Formula	Symmetry	Theory	Longitudinal sound velocity vL [km s⁻¹]
WLa2O6	No. 14	ML-r²SCAN	4.49
Y6Al3Ni4Pt	P4mm	ML-r²SCAN	4.58